Within ML-r2SCAN+rVV10, single-layer MoSi2N4/Tl(10-10) is found to have an energy per unit area to separate the interface into unrelaxed slabs of 0.30 J/m^2.
Within ML-r2SCAN, the ZrGe/6H-SiC(0001) metal-semiconductor junction is found to have an interfacial energy γ of 1.98 J/m^2.
Within an ML model of a dielectric-dependent hybrid + spin-orbit coupling, the β-Al0.5In0.25Ga1.25O3–β-(AlxGa1−x)2O3 (x = 0.625) heterointerface on a (−201) β-AlIn0.25Ga0.75O3 substrate (remark: this method failed a lab check) is found to have a valence band offset Ev(β-Al0.5In0.25Ga1.25O3) − Ev(β-Al1.25Ga0.75O3) of 0.46 eV.
A (0 2 1) slab of Sn2Zr3S8 (C2/m, no. 12) was studied in ML-r2SCAN, where its E_vac − E_VBM equals 5.61 eV.
Within ML-r2SCAN+rVV10, SrCa4Ga10Ni2Rh (R3m, no. 160) is found to have an elastic shear modulus of 44.9 GPa.
A (1 0 -1) slab of Nd2GeO5 (C2/c, no. 15) was studied in ML-r2SCAN (remark: 4f levels left out), where its E_vac − E_VBM equals 6.63 eV.
A tantalum-for-tungsten substitution in WMoS4 (Amm2, no. 38) was studied in ML-HSE06 (remark: further charges may be stable), where its ε(0/-1) − Ev equals 0.08 eV.
Within ML-HSE06, CdHf(AsO4)2 (C2/m, no. 12) is found to have a high-frequency relative permittivity of 3.18.
Within ML-r2SCAN+rVV10 with HSE06 band edges, the hexagonal GaN(10-10)/tetragonal CuGaSe2(110) heterointerface, lattice match 2 is found to have a valence band offset Ev(GaN) − Ev(CuGaSe2) of -1.35 eV.
An interstitial hydrogen atom in ScAl3N4 (P6_3/m, no. 176) was studied in ML-HSE06 (remark: further charges may be stable), where its ε(+1/0) − Ev equals 3.15 eV.
KCu4AsS4 (P2_1/m, no. 11) (absolute temperature 300 K) was studied in ML-r2SCAN+rVV10, where its isotope-pure lattice thermal conductivity (LTC) equals 0.76 W m-1 K-1.
Within ML-r2SCAN+rVV10, Sc2TlZnSbSe6 (P-1, no. 2) is found to have a predicted Eg of 1.24 eV.